A fitted model's guesses for materials that may not exist (not simulated directly).

Within ML-HSE06, glassy As0.45Se0.33Te0.13Si0.09 (remark: a learned potential made the glass) is found to have an estimated E_g excluding tail states of 1.94 eV. amorphous Se55Al45 oxynitride with 39% N was studied in ML-r2SCAN (remark: a learned potential made the glass), where its estimated electronic band gap taking tail states into account equals 2.36 eV. glassy S0.41As0.38Al0.11Ga0.06Se0.04 was studied in ML-HSE06 (remark: a learned potential made the glass), where its estimated E_g excluding tail states equals 2.26 eV. Within ML-r²SCAN+D3, glassy S0.36Sb0.32Te0.28Se0.04 (remark: a learned potential made the glass) is found to have an estimated E_g excluding tail states of 1.24 eV. Within ML-HSE06, amorphous Ge22As37Se33Te8 (remark: a learned potential made the glass) is found to have an estimated E_g excluding tail states of 1.76 eV. amorphous Ge40Al6Se32Te22 was studied in ML-HSE06 (remark: a learned potential made the glass), where its estimated E_g excluding tail states equals 1.65 eV. Within ML-HSE06, glassy Y0.46Si0.31Sr0.23O1.54 (remark: a learned potential made the glass) is found to have an estimated electronic band gap taking tail states into account of 5.23 eV. Within ML-r²SCAN+D3, glassy Se0.56Si0.16Sb0.12S0.1Ge0.06 (remark: a learned potential made the glass) is found to have an estimated E_g excluding tail states of 2.02 eV. Within ML-r²SCAN+D3, glassy Te0.51As0.19Sb0.16Si0.1Se0.04 (remark: a learned potential made the glass) is found to have an estimated E_g excluding tail states of 1.14 eV. glassy tantalum silicon yttrium oxynitride (Si/(Ta+Si+Y) = 0.35, Y/(Ta+Si+Y) = 0.28, N/(N+O) = 0.16) was studied in ML-r2SCAN (remark: a learned potential made the glass), where its estimated electronic band gap taking tail states into account equals 3.19 eV. Within ML-HSE06, melt-quenched amorphous Y2O3/Al2O3-doped SiO2 (9.3 mol% Y2O3 and 7 mol% Al2O3) (remark: a learned potential made the glass) is found to have an estimated electronic band gap taking tail states into account of 5.91 eV. glassy silicon lanthanum oxynitride (La/(Si+La) = 0.49, N/(N+O) = 0.28) was studied in ML-r2SCAN (remark: a learned potential made the glass), where its estimated electronic band gap taking tail states into account equals 3.27 eV. Within ML-HSE06, glassy S0.76Ge0.24 (remark: a learned potential made the glass) is found to have an estimated E_g excluding tail states of 3.19 eV. amorphous Ge21Ga79 was studied in ML-HSE06 (remark: a learned potential made the glass), where its estimated E_g excluding tail states equals 1.87 eV. Within ML-r2SCAN, glassy silicon yttrium oxynitride (Y/(Si+Y) = 0.49, N/(N+O) = 0.38) (remark: a learned potential made the glass) is found to have an estimated electronic band gap taking tail states into account of 3.42 eV. amorphous Ga91Al9 oxide was studied in ML-HSE06 (remark: a learned potential made the glass), where its estimated electronic band gap taking tail states into account equals 4.14 eV. amorphous As33Sb7Se60 was studied in ML-HSE06 (remark: a learned potential made the glass), where its estimated E_g excluding tail states equals 2.11 eV. glassy Se0.49Ge0.31Ga0.1S0.1 was studied in ML-HSE06 (remark: a learned potential made the glass), where its estimated E_g excluding tail states equals 2.20 eV. glassy Ge0.75Al0.19La0.06O1.88 was studied in ML-r2SCAN (remark: a learned potential made the glass), where its estimated electronic band gap taking tail states into account equals 3.63 eV. amorphous Se75Al19Ti6 oxide was studied in ML-HSE06 (remark: a learned potential made the glass), where its estimated electronic band gap taking tail states into account equals 4.36 eV. amorphous Si53Sc35Ta12 oxynitride with 27% N was studied in ML-HSE06 (remark: a learned potential made the glass), where its estimated electronic band gap taking tail states into account equals 4.07 eV. glassy Sc0.37Si0.34Al0.15La0.14O1.67 was studied in ML-r2SCAN (remark: a learned potential made the glass), where its estimated electronic band gap taking tail states into account equals 4.31 eV. Within ML-HSE06, glassy La0.53Al0.31Si0.16O1.58 (remark: a learned potential made the glass) is found to have an estimated electronic band gap taking tail states into account of 5.33 eV. Within ML-HSE06, glassy Se0.64Ge0.28Si0.08 (remark: a learned potential made the glass) is found to have an estimated E_g excluding tail states of 2.24 eV.